Machine-learning estimates, not calculations

Within estimated DFT (r2SCAN), Fe$_{i}$ migration in wurtzite gallium mononitride (triply positive) is found to have a migration barrier of 1.49 eV.
Ga on C's site next to interstitial H in 3C-SiC (space group F-43m) was studied in estimated hybrid DFT (HSE06), where its binding energy (positive if they attract) (Fermi level at the valence band's top) equals 0.26 eV.
Within ML-estimated hybrid DFT (HSE06), the Mg$_{Hf}$–Ni$_{Hf}$ pair in monoclinic hafnium(IV) oxide (space group P2$_{1}$/c, No. 14) is found to have a binding energy (positive if they attract) (Mg_Hf(-2) + Ni_Hf(-2) → Mg_Hf–Ni_Hf(-4)) of -0.59 eV.
The B$_{Al}$–P$_{Al}$ pair in α-aluminum(III) oxide was studied in ML-predicted hybrid DFT (HSE06), where its binding energy (positive if they attract) (B_Al(0) + P_Al(0) → B_Al–P_Al(0)) equals 1.06 eV.
Within ML-predicted DFT (r2SCAN), Ta migration by the interstitial mechanism in HfZrO4 (space group Pc) (ordered ferroelectric, charge +5) is found to have a migration barrier of 2.51 eV.
Within surrogate hybrid DFT (HSE06), the Cd$_{Ga}$–S$_{O}$ pair in beta-gallium sesquioxide (space group C2/m, No. 12) is found to have a binding energy (positive if they attract) (Cd_Ga(-1) + S_O(+4) → Cd_Ga–S_O(+3)) of 1.99 eV.
Within ML-estimated hybrid DFT (HSE06), Ta on Si's site next to interstitial Li in diamond cubic Si (space group Fd-3m) is found to have a binding energy (positive if they attract) (Ta_Si(+1) + Li_i(+1) → Ta_Si–Li_i(+2)) of -0.19 eV.
Within surrogate hybrid DFT (HSE06), Cr$_{i}$ migration in monoclinic zirconium(IV) oxide (doubly positive) is found to have a migration barrier of 2.67 eV.
Within ML-hybrid DFT (HSE06), As on O's site next to O on Zn's site in InGaZnO4 (space group P2/m) (an ordered alloy) (remark: shallow levels aren't counted) is found to have a transition level above valence band (+5/+4) of 0.21 eV.
Within ML-predicted hybrid DFT (HSE06), the Nb$_{Mg}$–F$_{i}$ pair in B1 magnesium monoxide (remark: shallow levels aren't counted) is found to have a transition level below conduction band (+2/+1) of 3.63 eV.
The F$_{S}$–Mo$_{W}$ pair in tungstenite (tungsten(IV) sulfide) (space group P6$_{3}$/mmc, No. 194) was studied in ML-hybrid DFT (HSE06) (remark: shallow levels aren't counted), where its transition level above valence band (+1/0) equals 0.6 eV.
Within ML-estimated hybrid DFT (HSE06), the Be$_{Al}$–Cu$_{La}$ pair in rhombohedral perovskite lanthanum aluminium oxide is found to have a binding energy (positive if they attract) (between neutral defects) of 0.8 eV.